Estimated by a model fitted to DFT

Formula, Symmetry, System, Theory, Remark, Result
bixbyite In2O3, Ia-3, aluminum replacing an indium atom next to beryllium in place of one indium atom, ML-predicted HSE06, shallow levels aren't counted, ε(0/-1) above the valence band maximum 1.33 eV
4H-SiC, -, one Se atom in place of a host C atom and the B-on-C substitution side by side, surrogate HSE06, -, binding energy (attraction positive) for B_C(-1) + Se_C(+1) → B_C–Se_C(0) 0.66 eV
monoclinic ZrO2, -, substitutional calcium on the zirconium sublattice paired with a Cr_i interstitial, ML-estimated HSE06, shallow levels aren't counted, ε(-2/-3) − E_V 5.16 eV
fluorite CeO2, -, nearest-neighbor pair of magnesium in place of one cerium atom and indium at a cerium site, surrogate HSE06, -, complex binding energy for total charge -1 0.72 eV
zinc-blende CdTe, -, "interstitially diffusing Sn, q = +2", surrogate r2SCAN, -, energy barrier for diffusion (excluding formation) 0.85 eV
sapphire (Al2O3), -, P on O's site next to Si on Al's site, ML-predicted HSE06, -, pair binding energy at total charge +3 -0.22 eV
monoclinic Ga2O3, -, one Fe atom in an interstitial position paired with In substituting for Ga at nearest-neighbour distance, ML-estimated HSE06, -, energy released by the reaction In_Ga(0) + Fe_i(0) → In_Ga–Fe_i(0) 0.07 eV
rutile SnO2, -, Zn_Sn-Fe_i pair, ML-predicted HSE06, shallow levels aren't counted, "+1/0 level, VBM-referenced 1.63 eV"
zinc-blende GaAs, F-43m, substitutional fluorine on the arsenic sublattice next to a chromium atom at an interstitial site, surrogate HSE06, -, binding energy (positive if they attract) (between neutral defects) 1.29 eV
wurtzite GaN, P63mc, extra N atom between lattice sites in the first coordination shell of substitutional Li on the Ga site, surrogate HSE06, -, binding energy at E_F = mid-gap 2.26 eV
alpha-quartz SiO2, -, single Re atom replacing Si immediately neighbouring substitutional Na on the Si site, estimated HSE06, -, binding energy evaluated at the conduction band's bottom -0.81 eV
silicon, -, first-neighbour pair formed by an interstitial O atom and interstitial Co, estimated HSE06, shallow levels aren't counted, ε(+1/0) above the valence band maximum 1.11 eV